{"compound": "ZnS0.625Se0.125Te0.25/Ge0.9375Sn0.0625 on In0.125Ga0.875P(110)", "method": "ML-HSE06 + SOC", "remark": "this method failed a lab check", "ΔEv (ZnS0.625Se0.125Te0.25 relative to Ge0.9375Sn0.0625) [eV]": -1.59}
{"compound": "LaVO3", "space_group": "P21/c", "system": "Mg on La's site", "method": "ML-r2SCAN with HSE06 band edges", "remark": "further charges may be stable", "E(0/1-) - E_VBM [eV]": 0.54}
{"compound": "Zr2BaSi7PoN12", "space_group": "Pc", "method": "ML-DFT-r2SCAN", "remark": "without LO-TO splitting", "maximum zone-center phonon frequency (no LO-TO splitting) [cm-1]": 1077}
{"compound": "Nd12Zr3Sc", "space_group": "P4/mmm", "method": "ML-DFT-r2SCAN", "bare plasma frequency ωpl [eV]": 2.80}
{"compound": "Ba4Cu4Ge3Te13", "space_group": "Pca21", "method": "an ML model of an optimally tuned hybrid with spin-orbit coupling", "estimated band gap Eg [eV]": 1.08}
{"compound": "Hg5Tl2S6", "space_group": "P21/c", "method": "ML-DFT-r2SCAN", "G [GPa]": 10.4}
{"compound": "amorphous Co79B9Si7P5", "method": "ML-DFT-r2SCAN", "remark": "a learned potential made the glass", "dens. [g cm⁻³]": 8.14}
{"compound": "CsV2OTe2", "space_group": "P4/mmm", "system": "(101) surface", "method": "ML-DFT-r2SCAN", "WF [eV]": 3.43}
{"compound": "gadolinium aluminate (100) [Pnma] on top of germanium telluride (100) [Fm-3m]", "method": "ML-r2SCAN+rVV10 with HSE06 band edges", "remark": "4f levels left out", "ΔEv (GdAlO3 relative to GeTe) [eV]": -4.14}
{"compound": "Ag6Co9Mg4La18", "space_group": "C2/m", "method": "ML-DFT-r2SCAN", "bare plasma frequency ωpl [eV]": 1.70}
{"compound": "Nd2V2O4(SeO3)4·H2O", "space_group": "C2/c", "method": "ML-DFT-r2SCAN", "effective mass (holes) [m_0]": 11.9}
{"compound": "Cu3S2", "space_group": "R32", "system": "migration of the Cu vacancy, path: the easiest", "method": "ML-r2SCAN on a learned potential's paths", "migration barrier Em [eV]": 0.50}
{"compound": "(11-20)-oriented Ca5PoTe4 surface", "space_group": "R3m", "method": "ML-r2SCAN+rVV10", "surface energy [J m-2]": 0.61}
{"compound": "Zr2CuGe4", "space_group": "Cmcm", "system": "(112) surface", "method": "ML-DFT-r2SCAN", "WF [eV]": 4.35}
{"compound": "Ba3SnZrO6", "space_group": "R-3c", "method": "ML-DFT-r2SCAN", "B0 [GPa]": 86}
{"compound": "MgPd(100) [Pm-3m] on a SrP(10-10) [P-62m] substrate", "method": "ML-r2SCAN+rVV10 with HSE06 band edges", "remark": "this method failed a lab check", "n-SBH [eV]": 0.48}
{"compound": "YN (yttrium nitride)", "space_group": "Fm-3m", "system": "(100)-oriented surface", "method": "ML-DFT-r2SCAN", "VBM depth below vacuum [eV]": 3.33}
{"compound": "HfCr7Mn7TlSb8O48", "space_group": "C2", "method": "ML-r2SCAN+U", "B0 [GPa]": 196}
{"compound": "NaAcOsO6", "space_group": "P312", "method": "ML-DFT-r2SCAN", "B0 [GPa]": 80}
{"compound": "Hf2MgN", "space_group": "P63/mmc", "method": "ML-DFT-r2SCAN", "formation energy [eV per atom]": -0.92}
{"compound": "Re2P contact to silicon(111), with B segregated at the interface", "method": "ML-DFT-r2SCAN", "interfacial energy [J m-2]": 1.15}
{"compound": "Hf0.7B0.3O1.85 on top of SiGe", "method": "ML-r2SCAN with hybrid band edges", "remark": "a learned potential made the glass; this method failed a lab check", "electron barrier height [eV]": 2.27}
{"compound": "AlBe2O2N", "space_group": "Cmc21", "system": "vacant O site", "method": "ML-DD-RSH-CAM", "remark": "further charges may be stable", "E(1+/0) - E_VBM [eV]": 3.74}
{"compound": "CsFe10BAs3O23", "space_group": "C2/c", "method": "ML-DFT-HSE06", "estimated band gap Eg [eV]": 1.01}